Q: What does ML-r2SCAN give for tetragonal Ba2AgGe7 (space group P-4m2)?
A: The interband ε2 (0.75 eV) is 35.9.

Q: What does ML-r2SCAN give for rhombohedral ScZrPt2Ga2 (space group R3m)?
A: The interband ε2 (0.75 eV) is 23.9.

Task: estimate the ML-r2SCAN+rVV10 result for rhombohedral La8Ge3SbTe4 (space group R-3m).
Answer: interband ε2 (0.75 eV) 1.44

Q: What does ML-r2SCAN give for SrSc2Ir3 (space group P4/mmm)?
A: The interband ε2 (0.75 eV) is 37.9.

Q: What does ML-r2SCAN give for trigonal LaCaAg2In2 (space group P-3m1)?
A: The interband ε2 (0.75 eV) is 31.6.

Task: estimate the ML-r2SCAN+rVV10 result for Y8SiSn3Te2S2 (space group Cm).
Answer: interband ε2 (0.75 eV) 16.0

Task: estimate the ML-r2SCAN+rVV10 result for orthorhombic Sc18B3SeS14 (space group Cmmm).
Answer: interband ε2 (0.75 eV) 19.6

Task: estimate the ML-r2SCAN result for cubic K3Sn (space group Pm-3m).
Answer: interband ε2 (0.75 eV) 5.9